intermetallic NbPdAl2 in No. 12; ML-r²SCAN; cohesive energy 5.0 eV/atom
SmBi3O6 (samarium bismuth oxide) in No. 146, temperature: 300 K; ML-r²SCAN; lattice thermal diffusivity 0.7 mm²/s
Mn2HgCdSe4 (manganese mercury cadmium selenide) in No. 121; ML-r2SCAN+rVV10; zero point energy 25 meV/atom
intermetallic Sc5NiPd2 in No. 55; ML-r²SCAN; bulk over shear modulus 3.8
Sr2IrPC in No. 123; ML-r2SCAN+rVV10; elastic constant (C11) 153 GPa
LiBa2S in Fm-3m; ML-r2SCAN+rVV10; states at Fermi level 0.58 per eV per atom
Rb3Fe2CoCuCl11 in No. 2; ML-r2SCAN+U+rVV10 shifted to the HSE06 gap; birefringence at long wavelengths 0.20
BaSn2S3 (barium tin sulfide) in No. 11; ML-r2SCAN and r2SCAN+rVV10; electronic polarisability 28 Å³ per formula unit
intermetallic TaPd9In2 in No. 123, neutral Vac_{Ta}, Ta-rich conditions; ML-r²SCAN; change of net moment 0.0 μB
K3LiZr2O6 (potassium lithium zirconium oxide) in No. 12; ML-r²SCAN; magnetic moment 0.00 μB per atom
SnSeO in No. 156; ML-r2SCAN+rVV10 and r2SCAN; largest longitudinal e 0.4 C/m²
intermetallic Gd4Zn2Cr5Rh in No. 123; ML-r²SCAN; wavelength (dip in reflectance) 485 nm
Hg2SeS in No. 115; ML-r2SCAN+rVV10; interband ε2 (0.75 eV) 3.9
In6Ga10Sb2Te25S12 in No. 2; ML-r2SCAN+rVV10 and r2SCAN; hole polaron binding 27 meV
HfNbMn4 in C2/m; ML-r²SCAN; elastic constant (C44) 93 GPa
Na6Li13Zn4Fe2N11 in No. 2; ML-r²SCAN; vibrational free energy (200 K) 55 meV/atom